ML estimates for possibly hypothetical materials

Compound & Symmetry & Theory & Remark & Result \\
\hline
LuTi$_5$Sn$_4$ & Amm2 & ML-r²SCAN & - & formation energy -0.43 eV per atom \\
LiIr$_3$O$_6$ & Pnma & ML-r²SCAN & - & shear modulus 88 GPa \\
KCrUO$_6$ & P2$_1$/c & ML-r2SCAN+U & - & formation energy -2.58 eV per atom \\
TiN(001) on BaWO4(001) (scheelite structure) & - & ML-r2SCAN+rVV10 with HSE06 band edges & - & electron barrier 1.02 eV \\
IrBr$_2$Cl & R3 & ML-r2SCAN+rVV10 & - & hole mass 2.82 m_e \\
Mg$_9$MnSe$_8$S$_2$ & C2 & ML-r2SCAN and r2SCAN+rVV10 & - & static dielectric constant 6.8 \\
melt-quenched amorphous (Ta$_2$O$_5$)$_{0.416}$(HfO$_2$)$_{0.4}$(K$_2$O)$_{0.112}$(Y$_2$O$_3$)$_{0.072}$ & - & ML-r2SCAN+rVV10 & a learned potential made the glass & density 7.47 g/cm³ \\
Lu$_8$Ti$_3$Ge$_9$O$_{36}$ & P-1 & ML-r²SCAN & - & bulk modulus 163 GPa \\
melt-quenched amorphous Hf$_{0.72}$W$_{0.2}$Zr$_{0.08}$O$_{1.886}$N$_{0.21}$ & - & ML-r2SCAN with HSE06's shift & a learned potential made the glass; this method failed a lab check & estimated Tauc gap 3.74 eV \\
amorphous Te38Sb13Se49 & - & an ML model of a learned potential & - & density 5.22 g/cm³ \\
Pm-3m TbHg(111) on Pm-3m RbAu(110) & - & ML-r2SCAN+rVV10 with HSE06 band edges & this method failed a lab check; 4f levels left out & electron barrier -0.22 eV \\
InN(10-10) [P6$_3$mc] covered by YbHg(110) [Pm-3m] & - & ML-r2SCAN+rVV10 with HSE06 band edges & this method failed a lab check & electron barrier -0.73 eV \\